# Machine-learning estimates for possibly hypothetical materials

ML-HSE06 predicts that Na2Hf6Ti4V2O9 (C2) has an estimated band-gap energy of 0.0 eV. ML-DD-r2SCANH with spin-orbit coupling gives hafnium carbodiimide (Pbcn, #60) an estimated band-gap energy of 4.9 eV. ML-HSE06 predicts that RbHfCuAs2Se6 (R3m) has an estimated band-gap energy of 1.5 eV. ML-HSE06 gives SnCu2TeS2 (Imm2, #44) an estimated band-gap energy of 0.7 eV. ML-HSE06 predicts that ScCr3S6 (P-31c) has an estimated band-gap energy of 1.7 eV. ML-HSE06 predicts that Sr2VMoO6 (Fm-3m) has an estimated band-gap energy of 0.4 eV. ML-DD-r2SCANH with spin-orbit coupling gives Ca2Ba2Sb2Te (Cc, #9) an estimated band-gap energy of 1.8 eV. ML-HSE06 predicts that AmRb2As6 (Pa-3, #205) has an estimated band-gap energy of 0.4 eV.